Machine-learning estimates, not calculations

Task: estimate the ML-hybrid DFT (HSE06) result for the complex formed by Fe replacing Hf and Si replacing Hf (FeHf–SiHf) in ferroelectric orthorhombic hafnia.
Answer: binding energy E_b (Fe_Hf^2- + Si_Hf^2- → (Fe_Hf–Si_Hf)^4-, > 0 is attractive) -0.23 eV

Task: estimate the ML-predicted hybrid DFT (HSE06) result for the complex formed by B replacing Al and B replacing Al (BAl–BAl) in alpha-aluminum oxide.
Answer: binding energy E_b (B_Al^2- + B_Al^0 → (B_Al–B_Al)^2-, > 0 is attractive) 2.16 eV

Task: estimate the ML-predicted hybrid DFT (HSE06) result for the complex formed by an interstitial C atom and an interstitial H atom (C_i–H_i) in monoclinic gallium(III) oxide.
Answer: binding energy E_b (neutral defects, > 0 is attractive) 0.78 eV

Q: What does surrogate hybrid DFT (HSE06) give for B on Hf's site next to C on O's site in HfZrO4 (Pc) (an ordered alloy)?
A: The binding energy E_b (E_F at midgap, > 0 is attractive) is 4.14 eV.

Task: estimate the ML-estimated hybrid DFT (HSE06) result for the complex formed by Ag replacing Si and Hf replacing Si (AgSi–HfSi) in quartz (silica) (P3221).
Answer: binding energy E_b (Ag_Si^+ + Hf_Si^0 → (Ag_Si–Hf_Si)^+, > 0 is attractive) 0.71 eV

Task: estimate the ML-estimated hybrid DFT (HSE06) result for the complex formed by Be on a lattice site and Pt on a lattice site (BeGe–PtGe) in germanium-I.
Answer: binding energy E_b (neutral defects, > 0 is attractive) 0.8 eV

Task: estimate the ML-hybrid DFT (HSE06) result for the complex formed by Ti replacing Ga and an interstitial Li atom (Ti_Ga–Li_i) in CuAu-type In0.5Ga0.5As (ordered arrangement of the alloy atoms).
Answer: binding energy E_b (E_F at midgap, > 0 is attractive) -0.3 eV

Q: What does ML-estimated hybrid DFT (HSE06) give for the complex formed by Ga replacing In and Mg replacing In (GaIn–MgIn) in zinc-blende indium phosphide?
A: The binding energy E_b (neutral defects, > 0 is attractive) is -0.01 eV.

Q: What does surrogate hybrid DFT (HSE06) give for the complex formed by F on a lattice site and an interstitial Cr atom (F_Si–Cr_i) in silicon-I?
A: The binding energy E_b (F_Si^- + Cr_i^0 → (F_Si–Cr_i)^-, > 0 is attractive) is 2.03 eV.

Task: estimate the estimated hybrid DFT (HSE06) result for the complex formed by P replacing N and Ta replacing Ga (PN–TaGa) in wurtzite gallium nitride (P63mc).
Answer: binding energy E_b (neutral defects, > 0 is attractive) 0.33 eV

Q: What does ML-estimated hybrid DFT (HSE06) give for N on O's site next to interstitial C in monoclinic ZrO2 (P21/c)?
A: The binding energy E_b (E_F at the CBM, > 0 is attractive) is -0.26 eV.

Task: estimate the ML-hybrid DFT (HSE06) result for the complex formed by Ga replacing O and P replacing Si (GaO–PSi) in tetragonal hafnium silicate (HfSiO4) (I41/amd).
Answer: binding energy E_b (Ga_O^2- + P_Si^+ → (Ga_O–P_Si)^-, > 0 is attractive) 2.2 eV